Calculated results with some random noise added

formula  symmetry  case  functional  remark  result
monoclinic ZrO2  -  nearest-neighbor pair of Mg in place of one Zr atom and F at an O site  approximate HSE06  -  binding energy (positive if they attract) (Fermi level at the conduction band's bottom) 0.53 eV
zircon (ZrSiO4)  -  complex of one N atom in place of a host O atom and one Y atom in place of a host Zr atom at nearest-neighbour separation  approximate HSE06  -  defect-pair binding energy for N_O(-1) + Y_Zr(-1) → N_O–Y_Zr(-2) -0.3 eV
β-Si3N4  P63/m  nearest-neighbour pair of substitutional Ti on the Si site and a vacant Si site  approximate HSE06  Ti_Si–v_Si(0) can rearrange into a lower defect; the host may rearrange around Ti_Si–v_Si(0); Ti_Si–v_Si can rearrange into a lower defect; v_Si can rearrange into a lower defect  binding energy (positive if they attract) (between neutral defects) 0.59 eV
hexagonal La2O3  -  Al on La's site next to a vacancy of La  approximate HSE06  the host may rearrange around Al_La–v_La(0); Al_La–v_La can rearrange into a lower defect; the host may rearrange around v_La(0)  energy released by the reaction Al_La(0) + v_La(0) → Al_La–v_La(0) 0.19 eV
diamond  -  As at a site normally held by C immediately neighbouring S on the C sublattice  approximate HSE06  As_C–S_C(-1) has rearranged away from the named sites; the host may rearrange around As_C–S_C(-1)  binding energy (positive if they attract) (Fermi level at the conduction band's bottom) 4.73 eV
c-In2O3  -  Si_In-F_i pair  approximate HSE06  the host may rearrange around Si_In–F_i(+1); Si_In–F_i can rearrange into a lower defect; F_i(+1) can rearrange into a lower defect; F_i can rearrange into a lower defect  pair binding energy for a Fermi level at the host's own trapped hole's level 0.92 eV
Hf0.5Zr0.5O2 in hafnia's polar orthorhombic form, with Hf and Zr in alternate (001) planes  -  La in place of one Zr atom next to Sr on the Hf site  approximate HSE06  the host may rearrange around La_Zr–Sr_Hf(+2); the host may rearrange around Sr_Hf(+2)  complex binding energy for total charge +2 0.6 eV
diamond cubic Si  Fd-3m  C on Si's site next to interstitial Fe  approximate HSE06  -  binding energy at E_F = mid-gap 0.02 eV